These notes report only estimates from a machine-learned model of what the named methods would give, not calculations or measurements. Some random noise has been added.

Q: What is the ML-predicted r2SCAN+rVV10 relaxed work of separation (cost per unit area of detaching the film, with the impurity on the more favourable face) for Re(0001) on TaN-ended TaN(11-21) (ε-TaN structure) with a sheet density of 1.2e15 S atoms per cm² between them (remark: this method has passed no lab check, and failed one on pairs that react)? A: 1.8 J/m2.
For Ga on the Ge sublattice paired with the Ag_Ge substitutional defect at nearest-neighbour distance in Ge, the binding energy (cost of moving the two defects far apart, all species neutral) expected from ML-predicted HSE06 is 0.1 eV.
The entry for the Ag(111)/rhombohedral perovskite-type LaAlO3(10-14) interface with a sheet density of 4.9e14 Cl atoms per cm² (remark: not checked against measurements) records the ML-predicted r2SCAN relaxed separation energy per unit area as 0.4 J/m².
The value we adopt for the ML-predicted r2SCAN work of separation of the Al3Sc(111)-on-Ti-ended aluminium diboride-type TiB2(0001) interface carrying Si at 3.9 atoms per nm² (remark: not checked against measurements) is 3.1 J/m².
The predicted pair dissociation energy (energy needed to split the neutral pair into isolated neutral defects) for an interstitial Ta atom next to one vanadium atom in an interstitial position in anatase TiO2, using ML-predicted HSE06, is -0.2 eV.
For Te on the Si sublattice paired with a substitutional La atom at nearest-neighbour distance in silicon, the neutral-pair binding energy expected from ML-predicted HSE06 is 2.57 eV.
Within the ML-predicted HSE06 approximation, the association energy (energy released on pairing, with all species neutral) for SrTiO3 containing Pt at an interstitial site and an extra W atom between lattice sites as nearest neighbours takes the value 0.9 eV.
If ML-predicted HSE06 is used for a dopant-vacancy complex of composition AlSb3V in germanium, the resulting total neutral-cluster binding energy is 5.2 eV.
Result for the interface between Bi(0001) and ZrO2(001) (baddeleyite structure) containing 2.33 ML of P (remark: not checked against measurements), ML-predicted r2SCAN level, relaxed separation energy per unit area: 0.0 J/m².
System: a substitutional In atom at the interface of Ge(001) with an overlayer of CaGe (remark: an idealized interface); functional: ML-predicted r2SCAN; segregation energy (best interface site versus semiconductor bulk, negative values favour pile-up): -0.9 eV.
The defect-pair binding energy (all species neutral, positive for attraction) that ML-predicted HSE06 assigns to Ti on the Si sublattice as a nearest neighbour of Re on the Si sublattice in 4H-SiC is 1.0 eV.
